Rough figures, taken from calculations and perturbed at random

1. wurtzite GaN [P63mc], nearest-neighbour configuration of substitutional F on the N site and the P_N substitutional defect: approximate HSE06 fixed-charge binding energy (q = +2) 0.21 eV
2. β-Ga2O3, O vacancy in the first coordination shell of the Li-on-Ga substitution: approximate HSE06 binding energy associated with Li_Ga(-2) + v_O(0) → Li_Ga–v_O(-2) 1.17 eV
3. monoclinic HfO2, single Y atom replacing Hf adjacent to Sn at a site normally held by Hf: approximate HSE06 binding energy of the pair in charge state -1 0.2 eV
4. zinc-blende SiC, C monovacancy paired with substitutional O on the C site at nearest-neighbour distance: approximate HSE06 reaction energy gain for O_C(+2) + v_C(0) → O_C–v_C(+2) 1.97 eV
5. diamond cubic Si, In_Si-Cr_i pair: approximate HSE06 binding energy of the pair in charge state 0 0.4 eV
6. rhombohedral LaAlO3, F substituting for O paired with a Sr atom occupying a La site: approximate HSE06 binding energy with the Fermi level at the valence band's top 0.25 eV
7. wurtzite AlN, complex of Mg substituting for Al and S substituting for N: approximate HSE06 association energy for Mg_Al(-1) + S_N(+1) → Mg_Al–S_N(0) 1.06 eV
8. wurtzite ZnO, F in place of one O atom paired with Si at a Zn site: approximate HSE06 binding energy (positive if they attract) (F_O(+1) + Si_Zn(+2) → F_O–Si_Zn(+3)) -0.88 eV